# Machine-learning estimates for real and hypothetical materials

We ran ML-DFT (r2SCAN) on a-Sn₀.₅Ga₀.₃₉In₀.₁₁Ox (remark: a learned potential made the glass) and found that its DC dielectric constant is 13.8.